# Approximate values from a learned model

When trigonal Na5O [P-3m1, No. 164] is calculated with ML-r²SCAN, the formation energy from the elements is -0.65 eV per atom.
When orthorhombic Pd3RhSb2 [Ibam, No. 72] is calculated with ML-r²SCAN, the formation energy from the elements is -0.42 eV per atom.